Approximate values from a learned model for real and hypothetical materials:

ML-HSE06 + SOC predicts that In0.125Al0.4375Ga0.4375P/AlAs0.8125P0.1875 on GaAs(001) (remark: this method failed a lab check) has a valence band offset ΔEv (positive if lower in AlAs0.8125P0.1875) of 0.04 eV.
ML-HSE06 gives C replacing O in praseodymium indate perovskite (remark: further charges may be stable; 4f levels left out) a (1+/0) defect level above the top of the valence band of 2.85 eV.
ML-HSE06 + SOC gives the ZnO/AlGaN (Al fraction 0.3125) interface grown on AlN(10−10) (remark: this method failed a lab check) a conduction band offset ΔEc (positive if lower in ZnO) of 0.78 eV.
ML-PBE0 predicts that Ca3Ga2O6 (#146) (remark: without LO-TO splitting) has a highest optical phonon frequency at Γ of 765 1/cm.
ML-r2SCAN predicts that the Ce3Te4(211) surface (#220) has a ΔE_CO* (r2SCAN) of -1.79 eV.
ML-r2SCAN predicts that amorphous Ti71Sr11Hf10Si8 oxide (remark: a learned potential made the glass) has a static dielectric constant of 22.9.
ML-r2SCAN predicts that Na3BiTeAuIO6 (#62) has an effective mass of a hole (m*h) of 2.35 m_0.
ML-r2SCAN predicts that largely disordered CoNi on top of a-HfO2 (remark: a learned potential made the glass) has a W_sep (unrelaxed) of 1.88 J/m2.
ML-DD-RSH-CAM gives vanadium replacing Sn in tin monoselenide (SnSe) (#62) (remark: further charges may be stable) a (1+/0) defect level above the top of the valence band of 0.06 eV.
ML-r2SCAN+U predicts that BaMnP2O7 (#14) has a modulus of elasticity in shear of 31.0 GPa.
an ML model of a learned potential gives amorphous 27.3Al₂O₃-24.2Ta₂O₅-28.8MgO-19.7SiO₂ (mol%) a density ρ of 4.76 g/cm^3.
an ML model of a dielectric-dependent hybrid + SOC predicts that the Sr0.5Pb0.5Zr0.25Ti0.75O3/LaIn0.25Y0.75O3 interface grown on YInO3(001) (remark: this method failed a lab check) has a valence band offset ΔEv (positive if lower in LaIn0.25Y0.75O3) of 0.89 eV.